Surrogate-model predictions for materials that may not exist (not first-principles results).

HMnP3O9 (P212121); ML-r²SCAN+U; predicted band gap volume deformation potential: 2.2 eV
InP/In0.6875Ga0.3125As0.5P0.5 on InP(001); ML-HSE06 with spin–orbit coupling; predicted band gap of InP: 1.4 eV
Y2ScGaS6 (R3); ML-DFT-r2SCAN; predicted direct band gap deformation potential ∂Eg,dir/∂ln V: -0.4 eV
Mg2MoRu3 (Cmmm); ML-DFT-r2SCAN; imaginary part of the interband dielectric function at 0.75 eV: 34
Rb7AgHg3F15 (P2/m); ML-PBEsol+U; refractive index (RI): 1.61
Sr6In3Sb5As5 (Cmmm); ML-r²SCAN+rVV10; VLT (10 nm film): 39 %
Li2ZnPbO4 (Pc), T = 300 K; ML-DFT-r2SCAN; lattice thermal conductivity at a grain size of 100 nm: 5 W/mK
Y8MnPd6W14 (Fm-3m); ML-DFT-r2SCAN; Poisson ratio (ν): 0.31
Al15Ga3Si5Ir8 (C2/m); ML-DFT-r2SCAN (remark: probably metallic, and in good metals electrons carry most of the heat); minimum lattice contribution to the thermal conductivity: 1.0 W/mK
cubic Pt(111)/rhombohedral MoB2(01-12); ML-r²SCAN+rVV10; work function of Pt minus that of MoB2: 1.3 eV
Cu8SiS4O4 (P-4m2); ML-DFT-r2SCAN; r.m.s. Fermi speed: 2.1 ×10⁵ m/s
ordered K0.5Rb0.5Nb2SbO8 (P-1); ML-DFT-r2SCAN; tensile modulus: 112 GPa